Machine-learning estimates, not calculations

| Crystal | Space group | System | Functional | Result |
|---|---|---|---|---|
| monoclinic HfO2 | P21/c | Li on Hf's site next to interstitial Be | ML-predicted hybrid DFT (HSE06) | pairing energy (energy released on pairing) for Fermi level at the host's own trapped hole's level 0.38 eV |
| wurtzite GaN | P63mc | Fe on Ga's site next to Hf on Ga's site | ML-estimated hybrid DFT (HSE06) | pairing energy (energy released on pairing) for Fermi level in the middle of the gap 0.09 eV |
| 4H-SiC | P63mc | In on Si's site next to interstitial O | ML-estimated hybrid DFT (HSE06) | pairing energy (energy released on pairing) for In_Si (q = -1) + Oᵢ (q = 0) ⇌ (In_Si–Oᵢ) (q = -1) -0.06 eV |